Learned estimates of DFT results for possibly hypothetical materials (not simulated directly):

According to ML-RPBE, the (101̄) facet of Mg₃Se₄ (C2/m, No. 12) has a ΔE_O (RPBE) of 1.42 eV.

According to ML-r2SCAN+rVV10, GaTe monolayer in contact with Ta(110) has an unrelaxed work of adhesion of 1.58 J m-2.

According to ML-r2SCAN meta-GGA, Mg₂Au on top of GaN(0001) has a specific interfacial energy of 1.09 J m-2.

According to ML-RPBE, the (101) facet of AlPbO (P4/nmm, No. 129) has a ΔE_Cl (RPBE) of -1.48 eV.

At the ML-r2SCAN meta-GGA level, Zr₃Tc₂Th (P4/mmm, No. 123) shows an incompressibility of 119 GPa.

According to ML-r2SCAN+U, P₆O₁₁F (P1, No. 1) has a hole effective mass m_p* of 3.6 m_e.

According to ML-r2SCAN+rVV10 with HSE06 band edges, orthorhombic Ca₃GeO(121)/cubic BP(111)B has a VBO (Ca₃GeO − BP) of 0.81 eV.

According to ML-r2SCAN+U, Li4Hf2GaFe3O11 (R-3m) has an estimated electronic band gap of 0.40 eV.

According to ML-r2SCANh, LiZnAsO4 (P4322) has a static relative permittivity of 8.1.

According to ML-r2SCAN+rVV10, AgC₁₀Br₄H₄S₄Cl₂ (P1̄, No. 2) (remark: without LO-TO splitting) has a highest Γ-point phonon frequency of 2364 cm-1.

At the ML-r2SCAN meta-GGA level, the (110) facet of Co₂GeO₅ (Cmc2₁, No. 36) (from the bulk band edges) shows an ionization potential of 6.65 eV.

At the ML-r2SCAN+rVV10 level, the (103) facet of NaSi₂Se₃ (Immm, No. 71) shows a surface energy γ of 0.24 J m-2.

At the ML-r2SCAN+rVV10 level, amorphous Ge10Te86Se4 (remark: a learned potential made the glass) shows a formation energy relative to the pure elements of 0.10 eV atom⁻¹.

According to ML-HSE06 hybrid DFT, GaTi₁₇O₃₆ (I4̄m2, No. 119) has an estimated electronic band gap of 0.00 eV.

At the ML-HSE06 + SOC level, an InₓAl₁₋ₓAs (x = 0.6875)/AlAs heterostructure, coherently strained to (001)-oriented GaAs (remark: this method failed a lab check) shows a VBO (In₀.₆₈₇₅Al₀.₃₁₂₅As − AlAs) of 0.64 eV.

According to ML-HSE06 + SOC, an In₀.₁₈₇₅Al₀.₈₁₂₅As₀.₁₂₅Sb₀.₈₇₅/InₓAl₁₋ₓAs (x = 0.5625) heterostructure, coherently strained to (001)-oriented Al₀.₅₆₂₅Ga₀.₄₃₇₅Sb (remark: this method failed a lab check) has a VBO (In₀.₁₈₇₅Al₀.₈₁₂₅As₀.₁₂₅Sb₀.₈₇₅ − In₀.₅₆₂₅Al₀.₄₃₇₅As) of 0.28 eV.

According to ML-HSE06 hybrid DFT, boron substituting for germanium in Zn₂CdGeO₂S₂ (C2, No. 5) (remark: further charges may be stable) has an acceptor ionization energy (1-/0) of 1.51 eV.

At the ML-r2SCAN meta-GGA level, Be2Fe on Si(110), with segregated Zr shows a specific interfacial energy of 0.99 J m-2.

According to ML-r2SCAN meta-GGA, the (001) facet of La₂Y₃Si₄ (P2₁/c, No. 14) has a surface energy γ of 1.15 J m-2.

According to ML-HSE06 hybrid DFT, Ra₅Sr₂TcRu₂O₁₅ (P2₁, No. 4) has an electronic part of the relative permittivity (ε_el) of 4.70.

At the ML-r2SCAN meta-GGA level, the (001) facet of ZrLa₂Pt (P4/mmm, No. 123) shows a surface energy γ of 0.90 J m-2.

According to ML-HSE06 hybrid DFT, InICl₂ (P1̄, No. 2) has an estimated electronic band gap of 3.35 eV.

According to ML-r2SCAN+rVV10, ScGeTe₃ (R3̄, No. 148) has a formation enthalpy of -0.76 eV atom⁻¹.

According to ML-r2SCAN+rVV10, the (0001) facet of Mg₂InSbO₆ (R3, No. 146) has an ionization potential of 6.17 eV.